1. Tl₃AsS₃ (Pm, monoclinic): ML-r2SCAN+rVV10 and r2SCAN total infrared absorption intensity 2366 km/mol